Surrogate-model predictions

surrogate r2SCAN+rVV10 gives TaO2(100) [P42/mnm] on NdGaO3(110) [Pnma] (remark: this method failed a lab check: work of separation) a work of separation of 1.69 J/m².

surrogate r2SCAN+rVV10 predicts that MoN(11-20) [P63mc] on Ti2O3(01-12) [R-3c] has a work of separation of 3.24 J/m².

surrogate r2SCAN+rVV10 gives ScS(100) [Fm-3m] on ZrNi3(10-10) [P63/mmc] a work of separation of 2.28 J/m².

surrogate r2SCAN+rVV10 gives Pm-3m YbIn(100) on P63/mmc ZrNi3(0001) a work of separation of 3 J/m².